| Formula | Symmetry | Case | Functional | Remark | Result |
|---|---|---|---|---|---|
| trigonal K13Cu15Te14 | P3 | neutral vacancy on the copper sublattice, copper-rich environment | ML-r2SCAN+rVV10 | - | formation enthalpy -0.49 eV |
| monoclinic Li2MnB5O10 | P21/c | - | ML-r2SCAN+U | - | predicted energy gap 1.91 eV |
| triclinic CaGe2O5 | P-1 | lanthanum substitutional on calcium | ML-r2SCAN with HSE06 band edges | further charges may be stable | trap level E_t − E_v (+1/0) 4.57 eV |
| W5O12F2 | Cmmm | (011) surface | ML-r2SCAN+rVV10 | - | electron work function 5.17 eV |
| triclinic SrAg2F6 | P-1 | - | ML-r2SCAN+rVV10 and HSE06 | - | static k value 7.2 |
| cubic Fe5Si7Ni5Ge3 | Pm-3m | - | ML-r²SCAN | - | bulk modulus B_0 189 GPa |
| orthorhombic C10H18N4O3 | Cmcm | (011)-oriented surface, from the bulk band edges | ML-r²SCAN | - | ionisation energy 5.58 eV |
| Al4VCu2BO11 | P4mm | - | ML-r2SCAN+U | - | predicted energy gap 1.02 eV |
| tetragonal FeRhPtGa | I-4m2 | - | ML-r²SCAN | - | Drude plasma frequency 5.52 eV |
| orthorhombic FrMn5CrAgCl15 | Imm2 | - | ML-r2SCAN+U+rVV10 and HSE06 | - | ion-clamped dielectric constant 3.21 |
| orthorhombic Te5Mo2Se12 | Pmn21 | T = 300 K | ML-r2SCAN+U | - | k_L (no isotope scattering) 0.78 W/m·K |
| diamond (110)/Ta2Co interface | - | - | ML-r²SCAN | - | specific interface energy γ_i 3.53 J/m² |
| triclinic MgAl2Zn5Pd11Pt | P1 | - | ML-r²SCAN | - | E_form -0.64 eV atom⁻¹ |
| rhombohedral Rb6RuO12 | R-3 | - | ML-r²SCAN | without LO-TO splitting | maximum zone-center phonon frequency (no LO-TO splitting) 884 1/cm |
| triclinic Re3TcNi15Ge6As2Rh5 | P1 | (110)-oriented surface | ML-r²SCAN | - | electron work function 4.76 eV |
| triclinic GaFeCl6 | P-1 | T = 300 K | ML-r2SCAN+U+rVV10 | - | k_L (no isotope scattering) 1.81 W/m·K |